Crystal & Symmetry & Method & Shear modulus G [GPa] \\
\hline
tetragonal Tb5Au2Bi & I4/mcm, No. 140 & ML-r²SCAN & 23.9 \\